Estimated by a model fitted to DFT

## Fm-3m Al(100) on I-4 ZnAl2Se4(100)
ML-estimated r2SCAN+rVV10 results
remark: this method failed a lab check: work of separation
work of separation: 0.46 J m⁻²